ZnGa2Te2Se2 (P1) by ML-r2SCAN+rVV10 and r2SCAN -> Fröhlich electron-phonon coupling parameter for holes 0.5